| Compound | Space group | System | Theory | Remark | Result |
|---|---|---|---|---|---|
| non-crystalline (SnO2)0.72(WO3)0.17(MgO)0.11 | - | - | ML-r2SCAN with HSE06's shift | a learned potential made the glass; this method failed a lab check | estimated Tauc gap 3.3 eV |
| Hf2WOs3 | R-3m | (10-11) surface | ML-r2SCAN | - | electron work function 3.5 eV |